# Properties predicted by machine learning for possibly hypothetical materials

We ran ML-HSE06 on cesium lanthanum yttrium fluoride (Cs3LaY2F12) [#123] and found that its estimated direct band gap with SOC is 8.44 eV.

We ran ML-GW (G0W0@r²SCAN) on aluminum vanadium oxide (AlVO3) [#2] and found that its estimated direct band gap with SOC is 2.05 eV.

When francium rubidium niobium oxide (Fr2Rb3NbO6) [#12] is calculated with ML-HSE06, the estimated direct band gap with SOC is 3.16 eV.

When Hf6LaO19Rb3Sr4 [#14] is calculated with ML-GW (G0W0@r²SCAN), the estimated direct band gap with SOC is 6.00 eV.

We ran ML-HSE06 on AsHO3Tl [#14] and found that its estimated direct band gap with SOC is 4.28 eV.

When Ba3Al(BO3)3 [Pa-3] is calculated with ML-r²SCAN+rVV10, the estimated direct band gap with SOC is 5.21 eV.

When lanthanum bismuth oxide (La3BiO3) [#12] is calculated with ML-r²SCAN, the estimated direct band gap with SOC is 0.83 eV.

We ran ML-GW (G0W0@r²SCAN) on HgK2Se4Si [#31] and found that its estimated direct band gap with SOC is 2.89 eV.

We ran ML-r²SCAN+rVV10 on LuSeI [Immm] and found that its estimated direct band gap with SOC is 2.42 eV.

When Ca3GeTe4 [#31] is calculated with ML-HSE06, the estimated direct band gap with SOC is 2.06 eV.

We ran ML-GW (G0W0@r²SCAN) on MgPSe [#156] and found that its estimated direct band gap with SOC is 2.68 eV.

When AsGeTe3 [#148] is calculated with ML-HSE06, the estimated direct band gap with SOC is 0.70 eV.

When CdCsF7Si [#166] is calculated with ML-HSE06, the estimated direct band gap with SOC is 7.39 eV.

When Cs2TlBr3 [Immm] is calculated with ML-HSE06, the estimated direct band gap with SOC is 4.19 eV.

We ran ML-r²SCAN+rVV10 on barium lanthanum silver sulfide (BaLaAgS3) [#63] and found that its estimated direct band gap with SOC is 2.38 eV.

When LuBi3O6 [P21/c] is calculated with ML-r²SCAN, the estimated direct band gap with SOC is 2.42 eV.

We ran ML-HSE06 on Cl9Cs2P2Rb [#150] and found that its estimated direct band gap with SOC is 3.13 eV.

We ran ML-HSE06 on CaSSeSr [#9] and found that its estimated direct band gap with SOC is 3.49 eV.

When InO6SeY [#163] is calculated with ML-HSE06, the estimated direct band gap with SOC is 4.38 eV.

When copper zinc beryllium oxide (Cu20Zn3Be7O40) [#119] is calculated with ML-r²SCAN, the estimated direct band gap with SOC is 0.55 eV.

We ran ML-r²SCAN on bismuth rhodium oxide (BiRhO3) [#161] and found that its estimated direct band gap with SOC is 0.95 eV.

When AgCr2O8Sb [#148] is calculated with ML-HSE06, the estimated direct band gap with SOC is 2.58 eV.

When K2LaBiTe4 [R-3m] is calculated with ML-HSE06, the estimated direct band gap with SOC is 1.55 eV.

When KLaTeS [R3m] is calculated with ML-r²SCAN+rVV10, the estimated direct band gap with SOC is 2.25 eV.

We ran ML-r²SCAN+rVV10 on ClSbSe [#62] and found that its estimated direct band gap with SOC is 1.78 eV.

We ran ML-HSE06 on rubidium cerium silver oxide (Rb2CeAg2O4) [#12] and found that its estimated direct band gap with SOC is 2.98 eV.

We ran ML-r²SCAN+rVV10 on Cd3AsI2Br [Pm] and found that its estimated direct band gap with SOC is 1.26 eV.

When Na2LiRbBr4 [Fdd2] is calculated with ML-HSE06, the estimated direct band gap with SOC is 5.33 eV.

When ordered Mg0.5Zn0.5S [#122] is calculated with ML-r²SCAN+rVV10, the estimated direct band gap with SOC is 3.31 eV.

When Ir10H10Br8N2Ni [P-1] is calculated with ML-HSE06, the estimated direct band gap with SOC is 1.85 eV.

We ran ML-r²SCAN+rVV10 on B2Bi4S4Se5 [#11] and found that its estimated direct band gap with SOC is 0.78 eV.

When potassium tellurate(VI) [#40] is calculated with ML-r²SCAN, the estimated direct band gap with SOC is 3.57 eV.